Machine-learning estimates, not calculations

Compound & Space group & System & Theory & Remark & Donor level (+/0) above E$_{v}$ [eV] \\
\hline
diamond cubic Si & Fd-3m & interstitial Si next to interstitial Si & ML-estimated HSE & shallow levels aren't counted & 0.37 \\